A fitted model's guesses for possibly hypothetical materials (not simulated directly).

AsBrGeI3K3 in Pnma, point defect S(Br)
functional: an ML model of the study of a defect (r2SCAN+rVV10, against HSE06's band edges, with one trapped carrier's self-interaction removed)
remark: further charges may be stable
E_form (mid-gap Fermi level, growth conditions favoring the defect): 0.6 eV

magnesium metaphosphate in C2/c, point defect Cl(O), in the growth that favours it most
functional: ML-r2SCAN with HSE06 band edges
remark: further charges may be stable
ΔHf (EF = E_VBM + Eg/2): 1.9 eV

barium hexafluorozirconate in Cmme, point defect Ba(i), in the growth that favours it most
functional: ML-r2SCAN with HSE06 band edges
remark: further charges may be stable
ΔHf (EF = E_VBM + Eg/2): 0.2 eV

As2MoTe2 in P3m1, point defect H(i)
functional: an ML model of the study of a defect (r2SCAN+rVV10, against HSE06's band edges)
remark: further charges may be stable
E_form (mid-gap Fermi level, growth conditions favoring the defect): 1.3 eV

AgPS4Zn in Pna21, point defect Sr(Ag), in the growth that favours it most
functional: ML-r2SCAN with HSE06 band edges
remark: further charges may be stable
ΔHf (EF = E_VBM + Eg/2): 1.9 eV

GeHgO6Te in P312, point defect O(i), in the growth that favours it most
functional: ML-r2SCAN with HSE06 band edges
remark: further charges may be stable
ΔHf (EF = E_VBM + Eg/2): 3.0 eV

Ca3Al2P4 in C2/c, Li on Al's site
functional: an ML model of the study of a defect (r2SCAN, against HSE06's band edges, with one trapped carrier's self-interaction removed)
remark: further charges may be stable
E_form (mid-gap Fermi level, growth conditions favoring the defect): 0.7 eV

BeCd3Mg3Se7 in P-3m1, point defect As(Se), in the growth that favours it most
functional: ML-r2SCAN with HSE06 band edges
remark: further charges may be stable
ΔHf (EF = E_VBM + Eg/2): 0.9 eV

zirconium dioxide in Pbcn, point defect H(i), in the growth that favours it most
functional: ML-r2SCAN with HSE06 band edges
remark: further charges may be stable
ΔHf (EF = E_VBM + Eg/2): 0.6 eV

Ga2Mg3Se6 in C2, point defect H(i)
functional: an ML model of the study of a defect (r2SCAN+rVV10, against HSE06's band edges)
remark: further charges may be stable
E_form (mid-gap Fermi level, growth conditions favoring the defect): 1.4 eV

Ga3AlP4 in P-43m, Si on Al's site
functional: an ML model of the study of a defect (r2SCAN, against HSE06's band edges)
remark: further charges may be stable
E_form (mid-gap Fermi level, growth conditions favoring the defect): 0.1 eV

CdGe2P4Zn in I-4, point defect H(i)
functional: an ML model of the study of a defect (r2SCAN, against HSE06's band edges)
remark: further charges may be stable
E_form (mid-gap Fermi level, growth conditions favoring the defect): 1.6 eV

Sc6Te3Rh18WO48 in P21, P on O's site, in the growth that favours it most
functional: ML-r2SCAN+rVV10 with HSE06 band edges
remark: further charges may be stable
ΔHf (EF = E_VBM + Eg/2): 6.1 eV

SnSr2 in Pnma, point defect H(i), in the growth that favours it most
functional: ML-r2SCAN with HSE06 band edges
remark: further charges may be stable
ΔHf (EF = E_VBM + Eg/2): 0.6 eV

PTO in I4/m, point defect Y(Ti)
functional: an ML model of the study of a defect (r2SCAN, against HSE06's band edges, with one trapped carrier's self-interaction removed)
remark: further charges may be stable
E_form (mid-gap Fermi level, growth conditions favoring the defect): 1.0 eV

Al16C8TeS7 in I-4, Te on S's site, in the growth that favours it most
functional: ML-r2SCAN with HSE06 band edges
remark: further charges may be stable
ΔHf (EF = E_VBM + Eg/2): 0.4 eV